ML estimates for materials that may not exist

We ran ML-r2SCAN on O10Na8S4 in P-1 and found that its r2SCAN Eg w/o SOC is 2.9 eV.

We ran ML-r2SCAN on Ra8ScTl7Bi7Sb in P3m1 and found that its r2SCAN Eg w/o SOC is 0.4 eV.

When Sr6Mg3AlBi2N9 in P-1 is calculated with ML-r2SCAN, the r2SCAN Eg w/o SOC is 1.3 eV.

When Sb9As3P4O24 in R-3m is calculated with ML-r2SCAN, the r2SCAN Eg w/o SOC is 3.4 eV.

We ran ML-r2SCAN on Cd2ZnTe3 in Imm2 and found that its r2SCAN Eg w/o SOC is 1.3 eV.

We ran ML-r2SCAN on CaTa2N4 in Cmcm and found that its r2SCAN Eg w/o SOC is 0.6 eV.

When Ra2IScS6 in Fm-3m is calculated with ML-r2SCAN, the r2SCAN Eg w/o SOC is 1.7 eV.

We ran ML-r2SCAN on double perovskite Ba2ScSbO6 and found that its r2SCAN Eg w/o SOC is 4.4 eV.

When C6H4MoBr6O8Mn2 in I-42m is calculated with ML-r2SCAN, the r2SCAN Eg w/o SOC is 1.8 eV.

We ran ML-r2SCAN on SnP2O7 in P21/c and found that its r2SCAN Eg w/o SOC is 5.1 eV.

We ran ML-r2SCAN on TlInAt2 in Amm2 and found that its r2SCAN Eg w/o SOC is 1.1 eV.

We ran ML-r2SCAN on Sr5OSe4 in I4 and found that its r2SCAN Eg w/o SOC is 2.9 eV.

When Ba2ZnHfTe5 in Cmc21 is calculated with ML-r2SCAN, the r2SCAN Eg w/o SOC is 0.4 eV.

When C5H6ClBrO5 in P1 is calculated with ML-r2SCAN, the r2SCAN Eg w/o SOC is 4.3 eV.

When C17Ba12ClNO2 in P-1 is calculated with ML-r2SCAN, the r2SCAN Eg w/o SOC is 1.6 eV.

We ran ML-r2SCAN on KCeF5 in P21/c and found that its r2SCAN Eg w/o SOC is 2.8 eV.